Surrogate-model predictions

Q: What does surrogate r²SCAN+rVV10 give for Cmcm La3TaO7(110) with a P4_2/mnm TaO2(100) overlayer (remark: this method failed a lab check: work of separation)?
A: The separation work is 1.82 J m-2.

Q: What does surrogate r²SCAN+rVV10 give for Pmmn Cu3Al(001) with a Pm-3m TiRu(111) overlayer?
A: The separation work is 3.79 J m-2.

Q: What does surrogate r²SCAN+rVV10 give for F-43m GaP(100) with a P2_1/m ZrTe3(001) overlayer (remark: this method failed a lab check: work of separation)?
A: The separation work is 0.41 J m-2.

Task: estimate the surrogate r²SCAN+rVV10 result for Pm-3m Ti3InN(100) with an Im-3m Cr(100) overlayer.
Answer: separation work 4.38 J m-2

Q: What does surrogate r²SCAN+rVV10 give for P-6m2 MoP(10-11) with a P6_3/mmc Ti(0001) overlayer?
A: The separation work is 4.85 J m-2.

Task: estimate the surrogate r²SCAN+rVV10 result for Ni(111) deposited on Mo-terminated Mo3Si(110) (remark: this method has passed no lab check, and failed one on pairs that react).
Answer: ideal work of separation (W_sep) 4.48 J m-2

Task: estimate the surrogate r²SCAN+rVV10 result for P6/mmm NbB2(10-11) on P-3m1 TiSe2(0001).
Answer: separation work 0.72 J m-2

Q: What does surrogate r²SCAN+rVV10 give for F-43m AlP(110) with a Fd-3m Gd2Sn2O7(110) overlayer?
A: The separation work is 1.3 J m-2.

Q: What does surrogate r²SCAN+rVV10 give for Fm-3m KBr(110) with a P4/mmm TaRu(110) overlayer (remark: this method failed a lab check: work of separation)?
A: The separation work is 0.65 J m-2.

Task: estimate the surrogate r²SCAN+rVV10 result for Pnma PtGe(011) on I-42d CuAlTe2(103) (remark: this method failed a lab check: work of separation).
Answer: separation work 0.77 J m-2

Task: estimate the surrogate r²SCAN+rVV10 result for I4mm Pb2ZrTiO6(100) [perovskite (110)] with an I-42d CuGaS2(101) overlayer.
Answer: separation work 0.95 J m-2

Q: What does surrogate r²SCAN+rVV10 give for P6_3/mmc ZrNi3(0001) with a Fm-3m Rh(100) overlayer?
A: The separation work is 4.92 J m-2.

Task: estimate the surrogate r²SCAN+rVV10 result for Pt(111) on TaN(11−20) (ε-TaN structure) (remark: this method has passed no lab check, and failed one on pairs that react).
Answer: ideal work of separation (W_sep) 2.22 J m-2

Task: estimate the surrogate r²SCAN+rVV10 result for I4/mmm Ba4Sb2O(001) with a Fd-3m NdPt2(110) overlayer (remark: this method failed a lab check: work of separation).
Answer: separation work 1.45 J m-2

Q: What does surrogate r²SCAN+rVV10 give for Im-3m Nb(110) with a P-3m1 Sc2C(01-11) overlayer?
A: The separation work is 2.99 J m-2.

Q: What does surrogate r²SCAN+rVV10 give for R-3m Ba3As2O8(0001) with a P6/mmm NdGa2(0001) overlayer (remark: this method failed a lab check: work of separation)?
A: The separation work is 0.84 J m-2.